Machine-learning estimates, not calculations

crystal  space group  system  theory  remark  result
monoclinic HfO2  P2_1/c  complex of an yttrium-for-hafnium substitution and a native hafnium interstitial  surrogate HSE06 hybrid DFT  shallow levels aren't counted  transition level below conduction band (+3/+2) 2.01 eV
m-ZrO2  -  complex of a zinc-for-zirconium substitution and the chromium interstitial  surrogate HSE06 hybrid DFT  shallow levels aren't counted  transition level below conduction band (+2/+1) 4.63 eV
monoclinic Ga2O3  -  complex of a rhenium-for-gallium substitution and a zirconium-for-gallium substitution  ML-predicted HSE06 hybrid DFT  shallow levels aren't counted  transition level below conduction band (+4/+3) 3.05 eV